Properties predicted by machine learning (not calculations):

We ran ML-r²SCAN+rVV10 with HSE06 band edges on single-layer BiOI/VN(100) (remark: this method failed a lab check) and found that its barrier height ΦBn is -0.51 eV. When the interface of In₀.₂₅Al₀.₇₅As₀.₄₃₇₅P₀.₅₆₂₅ with HgₓZn₁₋ₓSe (x = 0.125) (substrate: GaAs(001)) is calculated with ML-HSE06+SOC (remark: this method failed a lab check), the CBM of the second layer relative to the first layer is -0.34 eV. We ran an ML model of the study of a defect (r²SCAN, against HSE06's band edges) on N on Sb's site in LaMo2SbO9 (C2/c) (remark: further charges may be stable) and found that its defect formation enthalpy at mid-gap EF under the growth conditions most favourable to the defect is 3.78 eV. We ran ML-r²SCAN on YPtIn (P6̄2m, hexagonal) and found that its plasma frequency is 3.82 eV. When single-layer TiS₃/Rh(100) is calculated with ML-r²SCAN+rVV10, the unrelaxed separation energy per unit area is 3.23 J m-2. We ran ML-r²SCAN+rVV10 on the Sr₂B₂O₅(101)/Lu₂O₃(110) interface (remark: this method failed a lab check) and found that its W_sep is 1.56 J m-2. When defect chalcopyrite zinc aluminum selenide is calculated with ML-r²SCAN, quasi-harmonic to first order, the r²SCAN orientation-averaged coefficient of linear thermal expansion at 300 K is 8.1 ×10⁻⁶ K⁻¹. We ran ML-r²SCAN with HSE06 band edges on the V(Mg) defect in LiMg₂YS₄ (I4̄2m, tetragonal) (at the chemical potential limit most favorable to the defect) (remark: further charges may be stable) and found that its defect formation energy E^f for a mid-gap Fermi level is 1.48 eV.